formula	space group	functional	mean interband ε2 from 800 to 2500 nm
Tl12Ge3SbMoP5	P-1	ML-r2SCAN meta-GGA	23.6
Sn5CoNi4	P4/mmm	ML-r2SCAN meta-GGA	31.6
La5Ca4Al	P4/mmm	ML-r2SCAN meta-GGA	39.4
Ba2PdAl3	Pmm2	ML-r2SCAN meta-GGA	30.4
Nd2Mg8VCd	P-1	ML-r2SCAN meta-GGA	48.2
Ti2NbCr	P4/mmm	ML-r2SCAN meta-GGA	41.6
Co6Ni27Bi2P	P1	ML-r2SCAN meta-GGA	58.0
Pt5SnGe	P4/mmm	ML-r2SCAN meta-GGA	35.7
YRuIn4	Pmma	ML-r2SCAN meta-GGA	24.4
YZr4P12	Im-3	ML-r2SCAN meta-GGA	17.0
Zn7Si7Ge16Bi12Rh16	Fm-3m	ML-r2SCAN meta-GGA	33.0
Au6In	Imm2	ML-r2SCAN meta-GGA	36.7
Zr2Rh6B	Fm-3m	ML-r2SCAN meta-GGA	28.2
HfNb4Ru	P4/mmm	ML-r2SCAN meta-GGA	53.1
Ca2Cd4Mg5	Fmmm	ML-r2SCAN meta-GGA	46.8
Zr2Au3Al4Ge	P-4m2	ML-r2SCAN meta-GGA	37.8